# Neural-network predictions for known or invented materials (not simulated directly)

Q: What does ML-r2SCAN with HSE06 band edges give for interstitial oxygen in Ba3NiO4 (Pbam) (remark: further charges may be stable)?
A: The acceptor ionization energy (0/-1) is 1.25 eV.

Task: estimate the ML-r2SCAN+rVV10 with HSE06 band edges result for nitrogen at the sulfur position in Nb2S9 (P-1) (remark: further charges may be stable).
Answer: acceptor ionization energy (0/-1) 0.93 eV

Task: estimate the ML-HSE06 result for C on P's site in P (Cmce) (remark: further charges may be stable).
Answer: acceptor ionization energy (0/-1) 0.03 eV

Task: estimate the ML-r2SCAN with HSE06 band edges result for interstitial nitrogen in SrLaON (Pbcm) (remark: further charges may be stable).
Answer: acceptor ionization energy (0/-1) 1.35 eV

Task: estimate the ML-r2SCAN with HSE06 band edges result for the copper vacancy in Cu2HgSiSe2S2 (C2) (remark: further charges may be stable).
Answer: acceptor ionization energy (0/-1) 0.03 eV

Q: What does ML-r2SCAN+rVV10 with HSE06 band edges give for N on O's site in C16H6O8Pb2 (C2/m) (remark: further charges may be stable)?
A: The acceptor ionization energy (0/-1) is 1.49 eV.

Q: What does ML-DD-RSH-CAM give for platinum at the zinc position in ZnCdSn2As4 (I-4) (remark: further charges may be stable)?
A: The acceptor ionization energy (0/-1) is 0.58 eV.

Q: What does ML-DD-RSH-CAM give for Mn on Sc's site in ScAl3C3 (P63/mmc) (remark: further charges may be stable)?
A: The acceptor ionization energy (0/-1) is 0.27 eV.

Task: estimate the ML-HSE06 result for F on Te's site in Ge2TeS (R3m) (remark: further charges may be stable).
Answer: acceptor ionization energy (0/-1) 0.06 eV

Task: estimate the ML-r2SCAN with HSE06 band edges result for interstitial scandium in ScAs3Te6 (P2_1/m) (remark: further charges may be stable).
Answer: acceptor ionization energy (0/-1) 0.61 eV

Q: What does ML-HSE06 give for Sb on Te's site in CoGeTe (Pbca) (remark: further charges may be stable)?
A: The acceptor ionization energy (0/-1) is 0.00 eV.

Task: estimate the ML-r2SCAN+rVV10 with HSE06 band edges result for zinc at the yttrium position in YReNSeF2 (P-1) (remark: further charges may be stable).
Answer: acceptor ionization energy (0/-1) 0.39 eV

Q: What does ML-HSE06 give for N on Mo's site in W2MoTe4Se2 (P-6m2) (remark: further charges may be stable)?
A: The acceptor ionization energy (0/-1) is 0.70 eV.

Task: estimate the ML-HSE06 result for interstitial oxygen in Al2GeO5 (Pnnm) (remark: further charges may be stable).
Answer: acceptor ionization energy (0/-1) 2.63 eV

Q: What does ML-HSE06 give for the zinc vacancy in Cd4ZnS5 (R3m) (remark: further charges may be stable)?
A: The acceptor ionization energy (0/-1) is 0.97 eV.

Q: What does ML-DD-RSH-CAM give for terbium at the palladium position in Sr2ZnPdO5 (Cmc2_1) (remark: further charges may be stable; 4f levels left out)?
A: The acceptor ionization energy (0/-1) is 0.81 eV.

Task: estimate the ML-HSE06 result for sulfur at the oxygen position in Zn2PbO4 (Cmmm) (remark: further charges may be stable).
Answer: acceptor ionization energy (0/-1) 1.70 eV

Q: What does ML-DD-RSH-CAM give for the arsenic vacancy in Be2GeSiAs4 (I-4) (remark: further charges may be stable)?
A: The acceptor ionization energy (0/-1) is 0.97 eV.

Task: estimate the ML-HSE06 result for Au on Ge's site in GeAu2SnS4 (C2221) (remark: further charges may be stable).
Answer: acceptor ionization energy (0/-1) 0.44 eV

Task: estimate the ML-r2SCAN result for Mg on In's site in In2O3 (Ia-3) (remark: further charges may be stable).
Answer: acceptor ionization energy (0/-1) 0.90 eV

Q: What does ML-DD-RSH-CAM give for Te vacancy in Cu2Al2TeSe3 (C2) (remark: further charges may be stable)?
A: The acceptor ionization energy (0/-1) is 1.82 eV.

Q: What does ML-r2SCAN with HSE06 band edges give for magnesium at the germanium position in Ge5Si11 (P1) (remark: further charges may be stable)?
A: The acceptor ionization energy (0/-1) is 0.14 eV.

Task: estimate the ML-HSE06 result for oxygen on the selenium site in La2O2Se (I4/mmm) (remark: further charges may be stable).
Answer: acceptor ionization energy (0/-1) 3.33 eV

Task: estimate the ML-r2SCAN with HSE06 band edges result for Se on Sb's site in Na3SbSe4 (I-43m) (remark: further charges may be stable).
Answer: acceptor ionization energy (0/-1) 1.17 eV